Surrogate-model predictions for real and hypothetical materials.

ML-DD-RSH-CAM gives a Sb-on-N substitution (Sb(N)) in RaMg3TiN4 in Cm, monoclinic (remark: further charges may be stable) a (+1/0) defect level above the top of the valence band of 1.4 eV. ML-DD-RSH-CAM predicts that a P monovacancy (V(P)) in CdInPSe in R3m, rhombohedral (remark: further charges may be stable) has a (+1/0) defect level above the top of the valence band of 1.2 eV. ML-HSE06 gives Pr on Sb's site in Sb2TeSe2 in P21/c (remark: further charges may be stable; 4f levels left out) a (+1/0) defect level above the top of the valence band of 0.0 eV. ML-HSE06 predicts that the Li interstitial (Li(i)) in HgCd2O3 in R-3m, rhombohedral (remark: further charges may be stable) has a (+1/0) defect level above the top of the valence band of 1.3 eV. ML-DD-RSH-CAM gives a F-on-S substitution (F(S)) in SnS2 in P-3m1, trigonal (remark: further charges may be stable) a (+1/0) defect level above the top of the valence band of 2.4 eV. ML-r2SCAN with HSE06 band edges gives Pt on B's site in Mg2GaGe2B3O12 in C2/c (remark: further charges may be stable) a (+1/0) defect level above the top of the valence band of 3.4 eV. ML-r2SCAN with HSE06 band edges predicts that a F-on-O substitution (F(O)) in Cs4Ba2Bi2O7 in P4/mnc, tetragonal (remark: further charges may be stable) has a (+1/0) defect level above the top of the valence band of 2.3 eV. ML-HSE06 gives interstitial Ba in Ba4Zr3O10 in I4/mmm (remark: further charges may be stable) a (+1/0) defect level above the top of the valence band of 4.6 eV.